Estimated by a model fitted to DFT

Calculations on Pnnm FeAs2(010) on F-43m LiZnP(110) with ML-predicted r2SCAN+rVV10 yield a work of separation of 0.7 J/m².
With ML-predicted r2SCAN+rVV10, we obtain for P4/mmm MnPt(110) on Pm-3m TbMg(110) a work of separation of 3.1 J/m².
With ML-predicted r2SCAN+rVV10, we obtain for a BaAg<sub>5</sub>(10-10)/CuGaTe<sub>2</sub>(103) stack (remark: this method failed a lab check: work of separation) a work of separation of 1.4 J/m².
Calculations on a WB<sub>2</sub>(0001)/K<sub>2</sub>PdCl<sub>4</sub>(100) stack with ML-predicted r2SCAN+rVV10 (remark: this method failed a lab check: work of separation) yield a work of separation of 0.3 J/m².
With ML-predicted r2SCAN+rVV10, we obtain for a SrGd<sub>2</sub>O<sub>4</sub>(001)/CaZn<sub>2</sub>P<sub>2</sub>(0001) stack a work of separation of 0.7 J/m².
Calculations on a HfTe<sub>5</sub>(010)/TaS<sub>2</sub>(0001) stack with ML-predicted r2SCAN+rVV10 yield a work of separation of 0.3 J/m².
Calculations on Fd-3m HfMo2(110) on Pnma Pd3B(010) with ML-predicted r2SCAN+rVV10 yield a work of separation of 4.2 J/m².
With ML-predicted r2SCAN+rVV10, we obtain for a LaCuO<sub>2</sub>(01-12)/SrCaSi(001) stack a work of separation of 1 J/m².
Calculations on Fm-3m Co2MnGa(100) on Fm-3m LiF(100) with ML-predicted r2SCAN+rVV10 (remark: this method failed a lab check: work of separation) yield a work of separation of 0.7 J/m².
Calculations on Cmcm TaB(010) on I-42m NiSi3P4(100) with ML-predicted r2SCAN+rVV10 (remark: this method failed a lab check: work of separation) yield a work of separation of 3.9 J/m².
Calculations on Pnma TiSi(001) on R-3m PdCoO2(0001) with ML-predicted r2SCAN+rVV10 yield a work of separation of 4.9 J/m².
With ML-predicted r2SCAN+rVV10, we obtain for an AlAs(100)/Sr<sub>2</sub>Ta<sub>2</sub>O<sub>7</sub>(010) stack a work of separation of 1.2 J/m².
With ML-predicted r2SCAN+rVV10, we obtain for a Pd(111)/RuGe(100) stack (remark: this method failed a lab check: work of separation) a work of separation of 3.4 J/m².
Calculations on a ZrB<sub>2</sub>(10-11)/ZnAs(010) stack with ML-predicted r2SCAN+rVV10 (remark: this method failed a lab check: work of separation) yield a work of separation of 1.9 J/m².
With ML-predicted r2SCAN+rVV10, we obtain for a BeO(0001)A/KLaTe<sub>2</sub>(0001) stack a work of separation of 0.5 J/m².
Calculations on a cubic ZnS(110)/BaTe(100) stack with ML-predicted r2SCAN+rVV10 yield a work of separation of 0.4 J/m².
Calculations on a Nb(100)/Co<sub>2</sub>MnGa(110) stack with ML-predicted r2SCAN+rVV10 yield a work of separation of 4.2 J/m².
Calculations on I4/mmm MoSi2(110) on P6/mmm YSi2(11-20) with ML-predicted r2SCAN+rVV10 yield a work of separation of 2.5 J/m².
Calculations on a MgCu<sub>2</sub>(110)/Nb<sub>3</sub>Si<sub>2</sub>(110) stack with ML-predicted r2SCAN+rVV10 yield a work of separation of 3.7 J/m².
With ML-predicted r2SCAN+rVV10, we obtain for a V<sub>3</sub>S(101)/ZnSb<sub>2</sub>O<sub>6</sub>(101) stack (remark: this method failed a lab check: work of separation) a work of separation of 3.5 J/m².
Calculations on a Pd<sub>4</sub>S(110)/NiB(010) stack with ML-predicted r2SCAN+rVV10 yield a work of separation of 3.7 J/m².
With ML-predicted r2SCAN+rVV10, we obtain for a Nb<sub>3</sub>Sn(100)/MoGe<sub>2</sub>(101) stack a work of separation of 3.7 J/m².
Calculations on Pcca BiGaO3(001) on Pm-3m TlCl(100) with ML-predicted r2SCAN+rVV10 yield a work of separation of 0.3 J/m².
With ML-predicted r2SCAN+rVV10, we obtain for a PrH<sub>2</sub>(110)/InPO<sub>4</sub>(001) stack (remark: this method failed a lab check: work of separation) a work of separation of 2 J/m².
Calculations on an YPt<sub>2</sub>(111)/Rh(111) stack with ML-predicted r2SCAN+rVV10 yield a work of separation of 4.2 J/m².
Calculations on P63/mmc VP(10-10) on Fd-3m Ti2C(100) with ML-predicted r2SCAN+rVV10 yield a work of separation of 2.6 J/m².
Calculations on a Pm(0001)/t-HfO<sub>2</sub>(100) stack with ML-predicted r2SCAN+rVV10 (remark: this method failed a lab check: work of separation) yield a work of separation of 1.7 J/m².
With ML-predicted r2SCAN+rVV10, we obtain for a Re(0001)/BaGeF<sub>6</sub>(11-20) stack (remark: this method failed a lab check: work of separation) a work of separation of 0.6 J/m².
Calculations on a NbIr<sub>3</sub>(100)/YPt<sub>2</sub>(100) stack with ML-predicted r2SCAN+rVV10 yield a work of separation of 4.6 J/m².
With ML-predicted r2SCAN+rVV10, we obtain for Pm-3m LaPb3(110) on Pm-3m SrZrO3(110) (remark: this method failed a lab check: work of separation) a work of separation of 1.1 J/m².
Calculations on a RuAl(110)/GdSb(100) stack with ML-predicted r2SCAN+rVV10 yield a work of separation of 2.4 J/m².
With ML-predicted r2SCAN+rVV10, we obtain for Ir(001) on top of MnP-structured NiGe(011) (remark: this method has passed no lab check, and failed one on pairs that react) a work of separation of 3.8 J/m².